Surrogate-model predictions

We ran surrogate HSE06 on the O monovacancy paired with substitutional P on the O site at nearest-neighbour distance in monoclinic HfO2 and found that its binding energy associated with P_O(-1) + v_O(-2) → P_O–v_O(-3) is 0.19 eV.